Al3Sc(111) on Zr-terminated SrZrO3(010); ML-r2SCAN+rVV10 (remark: this method failed a lab check); work of separation: 1.2 J/m^2
Os(0001) on HfC(001); ML-r2SCAN+rVV10 (remark: this method failed a lab check); work of separation: 3.5 J/m^2
TiAl(101) on PbO(001); ML-r2SCAN+rVV10 (remark: this method failed a lab check); work of separation: 0.7 J/m^2
Os(0001) on MgO(001); ML-r2SCAN+rVV10 (remark: this method failed a lab check); work of separation: 0.8 J/m^2
Ga(010) on IrSi(011) (MnP structure); ML-r2SCAN+rVV10 (remark: this method failed a lab check); work of separation: 2.4 J/m^2
CoAl(110) on MgAl2O4(001); ML-r2SCAN+rVV10 (remark: this method failed a lab check); work of separation: 0.7 J/m^2
Al(001) on Mo2C(111); ML-r2SCAN+rVV10 (remark: this method failed a lab check); work of separation: 3.3 J/m^2
Ni(111) on B-ended MoB2(0001) (rhombohedral MoB2 structure); ML-r2SCAN+rVV10 (remark: this method failed a lab check); work of separation: 4.3 J/m^2